Calculated results with some random noise added

crystal; space group; case; functional; remark; result
α-Al2O3; R-3c; Ge on Al's site next to a vacancy of O; approximate HSE06; Ge_Al–v_O can rearrange into a lower defect; transition level ε(1-/0) measured from the VBM 5.89 eV
c-elemental silicon; -; substitutional Se dopant (Se_{Si}); approximate HSE06; -; transition level ε(0/1+) measured from the VBM 0.9 eV